ML-r²SCAN gives orthorhombic Rb₂SOF₄ in Cmcm a ΔE_f with SOC of -2.37 eV/atom.